Estimates for ideal, clean interfaces

hcp Er(0001) on orthorhombic PtSi(100) | estimated r²SCAN+rVV10 | work of interfacial separation: 4.1 J/m^2
Pm-3m YAg(100) on Fm-3m Cu(111) | estimated r²SCAN+rVV10 | work of interfacial separation: 3 J/m^2
Cu(111)/anti-anatase-type Mo2N(101) interface | estimated r²SCAN+rVV10 (remark: this method has passed no lab check, and failed one on pairs that react) | work of separation (WoS): 2.8 J/m^2
cubic CeO2(111) on monoclinic Zn2V2O7(110) | estimated r²SCAN+rVV10 | work of interfacial separation: 1.2 J/m^2
V(110)/Sr-ended cubic perovskite-type SrVO3(001) interface | estimated r²SCAN+rVV10 (remark: this method has passed no lab check, and failed one on pairs that react) | work of separation (WoS): 1.7 J/m^2
cubic ZrRu(110) on cubic ScSb(100) | estimated r²SCAN+rVV10 | work of interfacial separation: 2.4 J/m^2
cubic MgAu(100) on hexagonal NaO(10-10) | estimated r²SCAN+rVV10 (remark: this method failed a lab check: work of separation) | work of interfacial separation: 2 J/m^2
fcc Cu(110) on rhombohedral Sb(0001) | estimated r²SCAN+rVV10 | work of interfacial separation: 1.4 J/m^2
P63/mmc MoSe2(0001) on Fdd2 PtF4(100) | estimated r²SCAN+rVV10 | work of interfacial separation: 0.6 J/m^2
monoclinic ScTaO4(11-1) on tetragonal BaS3(001) | estimated r²SCAN+rVV10 | work of interfacial separation: 0.7 J/m^2
fcc Cu(100) on tetragonal CoPt(101) | estimated r²SCAN+rVV10 | work of interfacial separation: 3.5 J/m^2
bct In(110) on orthorhombic InBr(010) | estimated r²SCAN+rVV10 (remark: this method failed a lab check: work of separation) | work of interfacial separation: 0.4 J/m^2
Fm-3m ScSe(100) on Cmcm HfTe5(010) | estimated r²SCAN+rVV10 | work of interfacial separation: 0.6 J/m^2
Cu(001)/Ti-ended 211 MAX-type Ti2AlC(0001) interface | estimated r²SCAN+rVV10 (remark: this method has passed no lab check, and failed one on pairs that react) | work of separation (WoS): 4.4 J/m^2
hexagonal K3P(0001) on wurtzite-derived Zn2PN3(100) | estimated r²SCAN+rVV10 | work of interfacial separation: 0.6 J/m^2
hexagonal MoP(10-10) on scheelite-type SrZnF4(101) | estimated r²SCAN+rVV10 (remark: this method failed a lab check: work of separation) | work of interfacial separation: 0.8 J/m^2
tetragonal Ti5Si4(001) on tetragonal TiAlN2(001) [rock salt (100)] | estimated r²SCAN+rVV10 | work of interfacial separation: 2.9 J/m^2
Imma BaAg2(112) on P6/mmm TaB2(10-11) | estimated r²SCAN+rVV10 | work of interfacial separation: 1.7 J/m^2
cubic PbF2(111) on cubic AlAs(111)B | estimated r²SCAN+rVV10 | work of interfacial separation: 1 J/m^2
orthorhombic TlF3(101) on tetragonal Ba3SiO5(001) | estimated r²SCAN+rVV10 | work of interfacial separation: 1.8 J/m^2
orthorhombic CuSe2(010) on monoclinic Ni3Sn4(001) | estimated r²SCAN+rVV10 | work of interfacial separation: 1.2 J/m^2
tetragonal TaAs(103) on tetragonal TeO2(110) | estimated r²SCAN+rVV10 (remark: this method failed a lab check: work of separation) | work of interfacial separation: 1 J/m^2
trigonal CaZn2P2(0001) on rhombohedral LaAlO3(10-11) | estimated r²SCAN+rVV10 | work of interfacial separation: 0.9 J/m^2
Au(001)/Sc-ended aluminium diboride-type ScB2(0001) interface | estimated r²SCAN+rVV10 (remark: this method has passed no lab check, and failed one on pairs that react) | work of separation (WoS): 3.9 J/m^2